ZnNH2F in Pmm2; ML-HSE06; high-frequency dielectric constant ε_∞: 2.39
Cs7CNBr6 in R3; ML-r2SCAN; high-frequency dielectric constant ε_∞: 2.54
Mg2BaSi2O7 in C2/c; ML-r2SCAN; high-frequency dielectric constant ε_∞: 2.71
HgFP in R3m; ML-r2SCAN and r2SCAN+rVV10; high-frequency dielectric constant ε_∞: 7.18
MgSr3Ge2 in Ibam; ML-HSE06; high-frequency dielectric constant ε_∞: 12.1
SmRbSiS4 in P212121; ML-HSE06; high-frequency dielectric constant ε_∞: 4.22
tetragonal double perovskite barium holmium tantalate; ML-HSE06; high-frequency dielectric constant ε_∞: 4.07
BaEu2O4 in Fd-3m; ML-r2SCAN and HSE06; high-frequency dielectric constant ε_∞: 3.62